ML-DFT (r2SCAN) predicts that KNa3CeV2TeO12 [C2/m] has a predicted VBM–CBM gap of 2.04 eV.